Machine-learning estimates, not calculations

At the ML-predicted r2SCAN+rVV10 level, P-3m1 Ta2C(01-11) on Cmcm LaRh(010) shows a work of separation of 2.5 J/m².
At the ML-predicted r2SCAN+rVV10 level, cubic Ca(111) with a hexagonal Pt₂Si₃(0001) overlayer shows a work of separation of 2.8 J/m².
According to ML-predicted r2SCAN+rVV10, α-CdP₂(100) with a bcc Nb(110) overlayer (remark: this method failed a lab check: work of separation) has a work of separation of 2.3 J/m².
According to ML-predicted r2SCAN+rVV10, tetragonal NiF₂(110) with a CsCl-type NdCd(110) overlayer (remark: this method failed a lab check: work of separation) has a work of separation of 1.4 J/m².
At the ML-predicted r2SCAN+rVV10 level, orthorhombic YCuS₂(100) with a tetragonal CuAu(110) overlayer (remark: this method failed a lab check: work of separation) shows a work of separation of 1.1 J/m².
At the ML-predicted r2SCAN+rVV10 level, hexagonal PtSb(10-10) with an orthorhombic Cu₃Sn(001) overlayer shows a work of separation of 1.8 J/m².
At the ML-predicted r2SCAN+rVV10 level, rhombohedral Ba₂PCl(0001) with a cubic Ge(111) overlayer shows a work of separation of 0.7 J/m².
At the ML-predicted r2SCAN+rVV10 level, hexagonal NiSb(10-10) with a trigonal ZrTe₂(0001) overlayer shows a work of separation of 0.4 J/m².
At the ML-predicted r2SCAN+rVV10 level, tetragonal Bi₂O₂Se(101) with a hexagonal Zr(0001) overlayer (remark: this method failed a lab check: work of separation) shows a work of separation of 4.5 J/m².
At the ML-predicted r2SCAN+rVV10 level, triclinic HfZrO₄(110) [baddeleyite (110)] with a hcp Lu(0001) overlayer (remark: this method failed a lab check: work of separation) shows a work of separation of 2.3 J/m².
According to ML-predicted r2SCAN+rVV10, C40 NbGe₂(0001) with a tetragonal ZrSiSe(001) overlayer has a work of separation of 0.9 J/m².
According to ML-predicted r2SCAN+rVV10, tetragonal Pb₂ZrTiO₆(110) [perovskite (100)] with a trigonal Nd₂O₂Se(01-11) overlayer has a work of separation of 1.5 J/m².
At the ML-predicted r2SCAN+rVV10 level, tetragonal GeO₂(100) with a δ-NbN(100) overlayer (remark: this method failed a lab check: work of separation) shows a work of separation of 1.9 J/m².
According to ML-predicted r2SCAN+rVV10, cubic AlAs(111)A with a cubic LuPd(111) overlayer (remark: this method failed a lab check: work of separation) has a work of separation of 2.1 J/m².
According to ML-predicted r2SCAN+rVV10, rock-salt ThSe(100) with a tetragonal Sr₂Nb₅O₉(001) overlayer has a work of separation of 2.1 J/m².
At the ML-predicted r2SCAN+rVV10 level, trigonal MgCl₂(0001) with a cubic Mg₂Sn(111) overlayer shows a work of separation of 0.2 J/m².
According to ML-predicted r2SCAN+rVV10, P4/mmm Ba2Nb5O9(001) on P63/mmc YCuO2(11-22) (remark: this method failed a lab check: work of separation) has a work of separation of 1.9 J/m².
At the ML-predicted r2SCAN+rVV10 level, rock salt-type TaN(001) covered by CuPd(110) (remark: this method has passed no lab check, and failed one on pairs that react) shows a work of separation of 3 J/m².
According to ML-predicted r2SCAN+rVV10, cubic RuAl(110) with a hcp Os(0001) overlayer has a work of separation of 5.5 J/m².
At the ML-predicted r2SCAN+rVV10 level, Fd-3m LiGa(111) on Fm-3m ThN(111) shows a work of separation of 1.6 J/m².
According to ML-predicted r2SCAN+rVV10, I4/m Ta4N5(001) on Im-3m Ta(110) has a work of separation of 3.4 J/m².
According to ML-predicted r2SCAN+rVV10, Fd-3m LiGa(110) on Pnma GeS(100) (remark: this method failed a lab check: work of separation) has a work of separation of 0.5 J/m².
According to ML-predicted r2SCAN+rVV10, cubic DyH₂(111) with a bcc Mo(100) overlayer has a work of separation of 2.8 J/m².
At the ML-predicted r2SCAN+rVV10 level, L12 ScRh₃(100) with a tetragonal MnPd(001) overlayer shows a work of separation of 5.3 J/m².